| Formula | Functional | Remark | Effective work function [eV] |
|---|---|---|---|
| Ni₃Cr on an amorphous HfO₂ substrate, with 4.5 O/nm² at the interface | ML-r2SCAN | a learned potential made the glass; this method failed a lab check | 4.86 |
| Os3Sr on amorphous Al2O3 with 7 O/nm² between them | ML-r2SCAN | a learned potential made the glass; this method failed a lab check | 3.59 |